Machine-learning estimates, not calculations

P6/mmm NbAu2(10-10) on Pbcn AlTaO4(010) by ML-r²SCAN+rVV10 (remark: this method failed a lab check: work of separation) => work of separation per unit area 2.5 J/m²
trigonal GeO2(10-10) covered by VTc(111) by ML-r²SCAN+rVV10 (remark: this method failed a lab check: work of separation) => work of separation per unit area 3.6 J/m²
P63/mmc Ti2InN(0001) on P63mc GaN(10-10) by ML-r²SCAN+rVV10 (remark: this method failed a lab check: work of separation) => work of separation per unit area 3.9 J/m²
Na(110)–Sr-ended SrZrO3(101) interface by ML-r²SCAN+rVV10 (remark: this method failed a lab check: a work of adhesion's change between two substrates) => interface separation energy 0.5 J/m²
Sn(100)–AlN(11−20) interface by ML-r²SCAN+rVV10 (remark: this method failed its lab check) => interface separation energy 1 J/m²
Ni(001) on Al-ended Nb2AlC(0001) (211 MAX structure) by ML-r²SCAN+rVV10 (remark: this method has passed no lab check, and failed one on pairs that react) => interface separation energy 4.7 J/m²
SnO2(101) covered by LaN(100) by ML-r²SCAN+rVV10 => work of separation per unit area 2 J/m²
LaAsTe(001) covered by NbGe2(10-10) by ML-r²SCAN+rVV10 (remark: this method failed a lab check: work of separation) => work of separation per unit area 1.4 J/m²